Estimated by a model fitted to DFT

- Si2N2O (Cmc21), Ge_int, q = +1, orthorhombic: surrogate HSE06 kinetic barrier to long-range diffusion 0.72 eV
- zinc-blende BAs, single Se atom replacing As as a nearest neighbour of the Y-on-B substitution: ML-HSE06 (remark: shallow levels aren't counted) thermodynamic charge transition level (+1/-1) from the valence band 1.71 eV